Values estimated by a neural network for possibly hypothetical materials (not first-principles results).

We ran ML-r²SCAN on SrAg₉Mg₂ (space group I4₁/amd) and found that its Im ε_inter at ħω = 3 eV is 2.66. We ran ML-r²SCAN+U on Ti₄Zn₂Cr₃O₁₄ (space group P3̄) and found that its spontaneous magnetization is 0.081 T.